* CsKCuP (P21/m, #11): ML-r²SCAN+rVV10 shifted to the HSE06 gap onset of direct absorption at 1 per μm 1.8 eV
* Pm-3m ThRh3(100) on Fd-3m YLa2(111): ML-r²SCAN+rVV10 shortest distance across 2.6 Å
* CrZrNbO6 (P42nm, #102), at 300 K: ML-r²SCAN+U median lifetime (heat carriers) 6 ps
* Nb56Zn3AgMo4 (Fm-3m, #225): ML-r2SCAN interband ε2 (5 eV) 16
* Zr2NiAu3Mg2 (P3m1, #156): ML-r2SCAN colour CIELAB (L*) 76
* LiYMnSe3 (Cmcm, #63): ML-r²SCAN+rVV10 shifted to the HSE06 gap predicted onset above band gap 0.39 eV
* Hf2Nb4Fe12N9 (P3, #143): ML-r2SCAN largest atomic moment 2.8 μB
* Ba3Y2Co2Ag3Pt13 (Amm2, #38): ML-r2SCAN resistivity times mean free path along worst axis 54 ×10⁻¹⁶ Ω m²
* NaNdTe2 (R-3m, #166): ML-r²SCAN+rVV10 elastic constant (C13) 19 GPa
* Ba2CuUO6 (C2/m, #12): ML-r²SCAN shifted to the HSE06 gap Abbe number 24
* HgBAlTeSe3 (P1): ML-r²SCAN+rVV10 electron density of states mass 0.23 m_e
* Ag3SeO4F (P-43m, #215): ML-r2SCAN strongest infrared line's intensity 2055 km/mol
* RbMgBO3 (P21/c): ML-r2SCAN vibrational free energy (50 K) 85 meV/atom
* KPF6 (R-3): ML-r2SCAN hydrostatic bulk modulus 20 GPa
* TiMn7Te16Se28S4 (P-4m2, #115): ML-r²SCAN+rVV10 resistivity times mean free path along worst axis 296 ×10⁻¹⁶ Ω m²
* Sr2RhTaO6 (P21/c): ML-r²SCAN+U isochoric specific heat at 298 K 0.36 J/(g K)